Estimates, from a fitted model

# ML-estimated highest Raman-active frequency [cm^-1]; ML-estimated thermal conductivity [W/(m K)]; ML-estimated volume per atom [Å³/atom]; ML-estimated Debye temperature Θ_D [K]
K3EuVSe5 = 317 0.88 29.4 163
Ni2.95Co0.05Sb = 262 25.9 12.96 332
NaCrC4O8 = 1818 2.57 13.16 372
YFe3B4O12 = 1300 6.4 9.82 583
As2Pd3Se8 = 311 2.13 24.1 161
Ge3O9SbTl = 933 2.86 15.31 341
Nd7O12 = 493 3.41 15.32 359
Cs3Sc3As4O16 [No. 15] = 939 2.19 16.28 361
InCoO3 = 655 8.6 10.30 467
LiBr0.9Cl0.1 = 202 1.27 20.7 267
Al3Sn = 274 89 19.58 299
NaCr2Ag3O8 = 886 0.92 13.86 258
CMo1.9W0.1 = 707 21.3 12.24 546
TbZrGe = 222 10.2 22.9 289
CaH7Se2Cl5 = 2194 0.95 18.49 194
Cu2.1Li0.9TeS3Cl = 434 1.10 20.6 252
La3Zr2Br2N5 = 692 2.94 18.35 328
Ba3Fe0.98Co0.02Ir2O8.5 = 685 1.87 13.78 304
MgGe2IN3 = 890 5.7 16.86 373
P0.7Sb1.3O3 = 1030 2.37 15.87 271
NaAlH2CS5 = 2406 1.53 20.1 244
Ti2V2Co4Te6O25 = 876 1.37 12.88 373
Rb2InAgF6 = 497 1.28 17.57 240
Ba9Y3Sb3W2O27 = 828 1.76 14.92 408